Task: estimate the ML-r²SCAN result for amorphous Fe91Ta9 oxide (remark: a learned potential made the glass).
Answer: static relative permittivity 16.3

Task: estimate the ML-r2SCAN+rVV10 result for Re(0001) on SrF2(111) (fluorite structure) (remark: this method failed a lab check).
Answer: interface separation energy 0.55 J m-2

Task: estimate the ML-r2SCAN+U result for RuZrO4 (space group #141) (remark: without LO-TO splitting).
Answer: ω_max(Γ) 761 cm^-1

Q: What does ML-r2SCAN+rVV10 give for Rh4YCsGe4 (space group #123)?
A: The B0 is 62 GPa.

Task: estimate the ML-r2SCAN+D4 result for the (110) face of Nb4Lu2N3Cl5F (space group #2).
Answer: WF 3.91 eV

Q: What does ML-r2SCAN+rVV10 with HSE06 band edges give for Pt(111) on Y2Si2O7(110) (thortveitite structure)?
A: The Schottky barrier to the conduction band is 3.32 eV.

Task: estimate the ML-r²SCAN result for a TaSn2 contact on c-BN (110).
Answer: interfacial energy per unit area (γ_int) 3.59 J m-2

Q: What does ML-HSE give for an O vacancy defect in nitrosyl bromide (space group #62) (remark: further charges may be stable)?
A: The transition level ε(0/1+) measured from the VBM is 0.44 eV.